These calculated values have been blurred a little, so none is exact

formula & system & functional & transition level ε(+/0) measured from the VBM [eV] \\
\hline
α-alumina & Ti_{Al}-Zr_{Al} complex & approximate HSE06 hybrid DFT & 5.32 \\